ML estimates for possibly hypothetical materials (not first-principles results)

Hg0.4375Cd0.5625S/In0.4375Al0.5625As0.8125P0.1875 on InP(001) by ML-HSE06+SOC (remark: this method failed a lab check) -> hole barrier from Hg0.4375Cd0.5625S into In0.4375Al0.5625As0.8125P0.1875 -0.66 eV
AlAs0.9375P0.0625/Al0.125Ga0.875As on GaAs(001) by ML-HSE06+SOC (remark: this method failed a lab check) -> hole barrier from AlAs0.9375P0.0625 into Al0.125Ga0.875As -0.55 eV